Surrogate-model predictions for known or invented materials (not calculations)

When DyZn3Cu9 (space group #139) is calculated with ML-r2SCAN meta-GGA, the resistivity at 300 K is 12.5 μΩ cm. We ran ML-r2SCAN meta-GGA on SmZn4Ag5 (space group P4/mmm) and found that its resistivity at 300 K is 13.8 μΩ cm. We ran ML-r2SCAN meta-GGA on Y3Mn4B4As3 (space group #139) and found that its resistivity at 300 K is 81 μΩ cm. When Ba2AuZn3 (space group #69) is calculated with ML-DFT (PBEsol), the resistivity at 300 K is 47 μΩ cm.